| Compound | Symmetry | System | Functional | Ionization potential (IP) [eV] |
|---|---|---|---|---|
| ordered BaSe₀.₅S₀.₅ | P4/mmm | (101) surface, from the bulk band edges | ML-HSE06 | 5.07 |
| Mn(ScF₄)F | C2/c | (101) surface, from the bulk band edges | ML-r²SCAN+U | 6.86 |
| Bi₂GaSe₂BrCl₄ | P1̄ | (010) surface, from the bulk band edges | ML-r²SCAN+rVV10 | 6.73 |
| Cu₂Y₂O₅ | Pna2₁ | (110) surface, from the bulk band edges | ML-r2SCAN | 4.35 |
| Rb₂MgF₄ | I4/mmm | (211) surface, from the bulk band edges | ML-HSE06 | 8.27 |
| ZnPtO₂ | P4₂/mmc | (001) surface, from the bulk band edges | ML-HSE06 | 5.41 |
| Ca2HfO4 | I4/mmm | (001) surface, from the bulk band edges | ML-HSE06 | 5.46 |
| KSn₂AgS₄ | Cmc2₁ | (110) surface, from the bulk band edges | ML-r2SCAN | 4.68 |
| Ti2TlSbO7 | P-4m2 | (112) surface, from the bulk band edges | ML-r2SCAN | 6.33 |
| LiMoF₆ | R3̄ | (0001) surface, from the bulk band edges | ML-r2SCAN | 7.64 |
| PbLa₂S₄ | I4̄2d | (110) surface, from the bulk band edges | ML-HSE06 | 5.62 |
| C8H8CoN4O2Te2 | P21/c | (001) surface, from the bulk band edges | ML-r²SCAN+rVV10 | 4.99 |
| Ca₃Ti₃V₄As₂O₂₄ | C2/c | (301̄) surface, from the bulk band edges | ML-HSE06 | 8.80 |
| CsRb4KSb2 | P-6m2 | (0001) surface, from the bulk band edges | ML-r²SCAN+rVV10 | 1.82 |
| BaCF | C2/m | (20-1) surface, from the bulk band edges | ML-HSE06 | 5.88 |
| Zr₁₅IrO₃₂ | P1 | (001) surface, from the bulk band edges | ML-HSE06 | 7.14 |
| Mg₁₆NiTi₁₅O₄₈ | R3 | (101̄7) surface, from the bulk band edges | ML-r2SCAN | 7.30 |
| Zn3(HAsO4)(SeO3)2·H2O | P-1 | (001) surface, from the bulk band edges | ML-HSE06 | 8.05 |
| Bi₆MoO₉Cl₆ | P2₁/m | (100) surface, from the bulk band edges | ML-r2SCAN | 7.43 |
| MgGeO₃ | Cc | (331̄) surface, from the bulk band edges | ML-r2SCAN | 7.96 |
| SrMg₂Ni₁₂O₁₅ | P2₁ | (102̄) surface, from the bulk band edges | ML-r²SCAN+U | 4.47 |
| BaBi₂Ta₂O₉ | Aea2 | (010) surface, from the bulk band edges | ML-r2SCAN | 6.63 |
| Sr₆AsPN₂ | P2₁/c | (011) surface, from the bulk band edges | ML-r²SCAN+rVV10 | 2.78 |
| Mg2ZnO3 | Immm | (010) surface, from the bulk band edges | ML-HSE06 | 5.86 |
| YS2 | C2/m | (001) surface, from the bulk band edges | ML-HSE06 | 6.33 |
| BeSiN₂ | I4̄2d | (102) surface, from the bulk band edges | ML-HSE06 | 7.82 |
| Ca₂Fe₆Hg₁₃O₂₄ | I4/mmm | (112) surface, from the bulk band edges | ML-HSE06 | 6.09 |
| Sb₃PO₈ | C2/m | (001) surface, from the bulk band edges | ML-HSE06 | 6.69 |
| Na₄Os₂OCl₁₀ | I4/mmm | (101) surface, from the bulk band edges | ML-HSE06 | 6.51 |
| ordered Hf₀.₀₆₂₅Zr₀.₉₃₇₅O₂ | I4̄2m | (101) surface, from the bulk band edges | ML-HSE06 | 7.91 |
| K₂NaBSb₂ | Cmce | (110) surface, from the bulk band edges | ML-r²SCAN+rVV10 | 3.43 |
| C₄H₁₂B₁₀O₄ | P1̄ | (100) surface, from the bulk band edges | ML-HSE06 | 7.45 |